## NaAlCu2F8 in I422
ML-r2SCAN results
energy separation to the next valence band of the same spin: 0.00 eV

## BeInGa6CoS13 in C2/c
ML-r2SCAN results
energy separation to the next valence band of the same spin: 0.01 eV

## Eu4Sr6Ge15S40 in C2/c, monoclinic
ML-r2SCAN+U results
energy separation to the next valence band of the same spin: 0.00 eV

## SnMnCl4 in C2/m, monoclinic
ML-r2SCAN+U+rVV10 results
energy separation to the next valence band of the same spin: 0.28 eV

## Ru2SnXe5F22 in Fmmm, orthorhombic
ML-r2SCAN results
energy separation to the next valence band of the same spin: 0.04 eV

## LiNpO5W in Pmn21, orthorhombic
ML-r2SCAN results
energy separation to the next valence band of the same spin: 0.00 eV

## Mn3GaCr2(PO4)6 in P1
ML-r2SCAN+U results
energy separation to the next valence band of the same spin: 0.24 eV

## Mn3OF5 in Pmn21
ML-r2SCAN+U results
energy separation to the next valence band of the same spin: 0.03 eV

## CdCu2O4 in Fd-3m, cubic
ML-r2SCAN+U results
energy separation to the next valence band of the same spin: 0.00 eV

## Bi2CuTe4O12 in P21/c, monoclinic
ML-r2SCAN results
energy separation to the next valence band of the same spin: 0.00 eV

## magnesium molybdate in C2/m, monoclinic
ML-r2SCAN+U results
energy separation to the next valence band of the same spin: 0.01 eV

## Cu3SbV4O16 in Pm, monoclinic
ML-r2SCAN results
energy separation to the next valence band of the same spin: 0.19 eV

## CuSnTeO6 in C2/c
ML-r2SCAN results
energy separation to the next valence band of the same spin: 0.01 eV

## Sn4Mn2Zn3O14 in C2/c, monoclinic
ML-r2SCAN+U results
energy separation to the next valence band of the same spin: 0.03 eV

## ScGdBr6 in C2, monoclinic
ML-r2SCAN+rVV10 results
energy separation to the next valence band of the same spin: 0.09 eV

## C30H24CuN6O10S2 in P-1, triclinic
ML-r2SCAN+rVV10 results
energy separation to the next valence band of the same spin: 0.36 eV

## UCs3F6 in C2/m, monoclinic
ML-r2SCAN+U results
energy separation to the next valence band of the same spin: 0.01 eV

## BVTe2O8 in P2/c, monoclinic
ML-r2SCAN+U results
energy separation to the next valence band of the same spin: 0.01 eV

## Tm3Cu3Bi4 in I-43d
ML-r2SCAN results
energy separation to the next valence band of the same spin: 0.00 eV

## Ba2MnVSn2O8 in P21
ML-r2SCAN+U results
energy separation to the next valence band of the same spin: 0.04 eV

## NpSr2Cs3Se6 in P2, monoclinic
ML-r2SCAN+rVV10 results
energy separation to the next valence band of the same spin: 0.07 eV

## Ni5(TeO3)4Br2 in C2/c
ML-r2SCAN+U+rVV10 results
energy separation to the next valence band of the same spin: 0.01 eV

## Cu3Bi(VO4)4 in Pm
ML-r2SCAN results
energy separation to the next valence band of the same spin: 0.11 eV

## Ru2Ag5F12 in C2/m, monoclinic
ML-r2SCAN+U results
energy separation to the next valence band of the same spin: 0.10 eV